Machine-learning estimates, not calculations

Pm-3m NbRh3(110) on P4/nmm AgLaOS(001) was studied in ML-estimated r²SCAN+rVV10 (remark: this method failed a lab check: work of separation), where its work of separation equals 2.48 J/m².

a TmMg (100)/Ni (111) stack was studied in ML-estimated r²SCAN+rVV10, where its work of separation equals 3.63 J/m².

a PbBr2 (001)/BaGeF6 (11-20) stack was studied in ML-estimated r²SCAN+rVV10, where its work of separation equals 0.25 J/m².

a BaTe2 (112)/InGaP2 (100) [zincblende (110)] stack was studied in ML-estimated r²SCAN+rVV10, where its work of separation equals 0.75 J/m².

Ni (001) on a CrB-structured TaB (101) substrate was studied in ML-estimated r²SCAN+rVV10 (remark: this method has passed no lab check, and failed one on pairs that react), where its work of separation equals 4.69 J/m².

a Ti2AlC (0001)/HfTe2 (0001) stack was studied in ML-estimated r²SCAN+rVV10, where its work of separation equals 1.92 J/m².

an InGaAs2 (001) [zincblende (100)]/SrHfO3 (010) stack was studied in ML-estimated r²SCAN+rVV10, where its work of separation equals 1.39 J/m².

Within ML-estimated r²SCAN+rVV10, a NiSi3P4 (101)/AgCoO2 (0001) stack is found to have a work of separation of 2.29 J/m².

Within ML-estimated r²SCAN+rVV10, Im-3m W(110) on R-3c AlF3(10-14) (remark: this method failed a lab check: work of separation) is found to have a work of separation of 0.82 J/m².

Within ML-estimated r²SCAN+rVV10, Sn (100) on a rutile-structured ZnF2 (110) substrate (remark: this method failed a lab check: a work of adhesion's change between two substrates) is found to have a work of separation of 0.43 J/m².

Within ML-estimated r²SCAN+rVV10, a TbMg (110)/YB2 (10-10) stack is found to have a work of separation of 3.08 J/m².

Within ML-estimated r²SCAN+rVV10, a Pt2Si (112)/hexagonal MoS2 (0001) stack (remark: this method failed a lab check: work of separation) is found to have a work of separation of 0.69 J/m².

Ca(001) on W-ended WC(0001) (tungsten carbide structure) was studied in ML-estimated r²SCAN+rVV10 (remark: this method has passed no lab check, and failed one on pairs that react), where its work of separation equals 2.11 J/m².

Within ML-estimated r²SCAN+rVV10, a Zr (10-10)/TaP (101) stack is found to have a work of separation of 4.32 J/m².

a HoMg (100)/CuGaO2 (01-12) stack was studied in ML-estimated r²SCAN+rVV10 (remark: this method failed a lab check: work of separation), where its work of separation equals 2.67 J/m².

Within ML-estimated r²SCAN+rVV10, a PtCoO2 (11-20)/InSb (100) stack (remark: this method failed a lab check: work of separation) is found to have a work of separation of 1.62 J/m².

Pm-3m NiAl(111) on I-42d AgInS2(101) was studied in ML-estimated r²SCAN+rVV10 (remark: this method failed a lab check: work of separation), where its work of separation equals 1.68 J/m².

Within ML-estimated r²SCAN+rVV10, a trigonal GeO2 (10-10)/AlP (110) stack is found to have a work of separation of 2.06 J/m².

Within ML-estimated r²SCAN+rVV10, an YGe3 (010)/SnS (100) stack (remark: this method failed a lab check: work of separation) is found to have a work of separation of 1.37 J/m².

a TiAl (001)/Ni3S2 (01-12) stack was studied in ML-estimated r²SCAN+rVV10, where its work of separation equals 4.13 J/m².

Within ML-estimated r²SCAN+rVV10, Ir (001) on a C40-structured VSi2 (11−21) substrate (remark: this method has passed no lab check, and failed one on pairs that react) is found to have a work of separation of 5.13 J/m².

Within ML-estimated r²SCAN+rVV10, P4/mbm RbAlF4(001) on R-3c Ga2O3(01-12) is found to have a work of separation of 0.31 J/m².

Within ML-estimated r²SCAN+rVV10, Os (0001) on a V-ended A15-structured V3Si (001) substrate (remark: this method has passed no lab check, and failed one on pairs that react) is found to have a work of separation of 5.12 J/m².

Within ML-estimated r²SCAN+rVV10, a Pd (111)/LiBr (100) stack (remark: this method failed a lab check: work of separation) is found to have a work of separation of 0.67 J/m².

Within ML-estimated r²SCAN+rVV10, a LiO (10-10)/Bi2O2S (110) stack is found to have a work of separation of 0.43 J/m².

Pnnm CrB4(101) on Pm-3m TbMg(110) was studied in ML-estimated r²SCAN+rVV10, where its work of separation equals 3.12 J/m².

Within ML-estimated r²SCAN+rVV10, a MoGe2 (001)/AlInN2 (110) [wurtzite (10-10)] stack (remark: this method failed a lab check: work of separation) is found to have a work of separation of 2.09 J/m².

a ZnCl2 (100)/Cs2HgO2 (001) stack was studied in ML-estimated r²SCAN+rVV10, where its work of separation equals 0.29 J/m².

a BaZrO3 (110)/Lu2Ti2O7 (110) stack was studied in ML-estimated r²SCAN+rVV10, where its work of separation equals 1.51 J/m².

Within ML-estimated r²SCAN+rVV10, an A15 W (110)/Lu2Ti2O7 (110) stack (remark: this method failed a lab check: work of separation) is found to have a work of separation of 1.99 J/m².

Within ML-estimated r²SCAN+rVV10, Pm-3m VTc(100) on Pnma SrHfO3(010) (remark: this method failed a lab check: work of separation) is found to have a work of separation of 3.19 J/m².

Within ML-estimated r²SCAN+rVV10, a TiSe2 (0001)/SnO2 (101) stack (remark: this method failed a lab check: work of separation) is found to have a work of separation of 0.34 J/m².